A fitted model's guesses for real and hypothetical materials.

With ML-r2SCAN + spin-orbit coupling, we obtain for NaSr2GaAt6 in R3 a linear spin-splitting coefficient of the conduction band of 0.2783 eV Å.

Calculations on Cs4U3O8(PO4)2 in P21/m with ML-r2SCAN + spin-orbit coupling yield a linear spin-splitting coefficient of the conduction band of 0.0000 eV Å.

Calculations on AgGaPtS3 in Pca21 with ML-r2SCAN + spin-orbit coupling yield a linear spin-splitting coefficient of the conduction band of 0.1637 eV Å.

With ML-r2SCAN + spin-orbit coupling, we obtain for C18H22Si4O8 in P-1 a linear spin-splitting coefficient of the conduction band of 0.0000 eV Å.

Calculations on C12H16CuN2O8 in P-1 with ML-r2SCAN + spin-orbit coupling yield a linear spin-splitting coefficient of the conduction band of 0.0000 eV Å.

With ML-r2SCAN + spin-orbit coupling, we obtain for SrNBr4 in P-1 a linear spin-splitting coefficient of the conduction band of 0.0000 eV Å.

With ML-r2SCAN + spin-orbit coupling, we obtain for RaNb2O4 in Pbcm a linear spin-splitting coefficient of the conduction band of 0.0000 eV Å.

With ML-r2SCAN + spin-orbit coupling, we obtain for Ba2ScGaSe5 in Cmc21 a linear spin-splitting coefficient of the conduction band of 0.1458 eV Å.

With ML-r2SCAN + spin-orbit coupling, we obtain for Cs2TlNbS4 in C2/m a linear spin-splitting coefficient of the conduction band of 0.0000 eV Å.

With ML-r2SCAN + spin-orbit coupling, we obtain for Al6TiV2O16 in P212121 a linear spin-splitting coefficient of the conduction band of 0.0545 eV Å.

Calculations on RbNa2Ag3As2 in R-3m with ML-r2SCAN + spin-orbit coupling yield a linear spin-splitting coefficient of the conduction band of 0.0000 eV Å.

With ML-r2SCAN + spin-orbit coupling, we obtain for BaTiMoN4 in P21/m a linear spin-splitting coefficient of the conduction band of 0.0000 eV Å.